Estimates for ideal, clean interfaces

Formula & Functional & Remark & W_sep [J/m²] \\
\hline
orthorhombic GeSe(001) with a tetragonal TiAl3(001) overlayer & estimated r2SCAN+rVV10 & this method failed a lab check: work of separation & 1.6 \\
rhombohedral Bi2Te2Se(0001) with an orthorhombic Au2O3(100) overlayer & estimated r2SCAN+rVV10 & - & 0.94 \\
Zr(0001) coating on Ca-terminated orthorhombic perovskite-type CaTiO3(010) & estimated r2SCAN+rVV10 & this method failed a lab check: a work of adhesion's change between two substrates & 1.7 \\
cubic Rb2O(110) with a delafossite PtCoO2(0001) overlayer & estimated r2SCAN+rVV10 & this method failed a lab check: work of separation & 1.78 \\